Surrogate-model predictions

With estimated r2SCAN+rVV10, we obtain for the interface between Sb(0001) and MgB2(10−11) (aluminium diboride type) (remark: this method has passed no lab check, and failed one on pairs that react) an interfacial cleavage energy of 0.9 J/m².

With estimated r2SCAN+rVV10, we obtain for orthorhombic Ti6Ge5(011) on top of cubic MgAu(111) a work of separation (WoS) of 2.45 J/m².

With estimated r2SCAN+rVV10, we obtain for tetragonal Cu2CdSnS4(001) on top of orthorhombic K2Se3(010) a work of separation (WoS) of 0.54 J/m².

With estimated r2SCAN+rVV10, we obtain for Im-3m W(110) on R-3m TlBiS2(0001) (remark: this method failed a lab check: work of separation) a work of separation (WoS) of 0.74 J/m².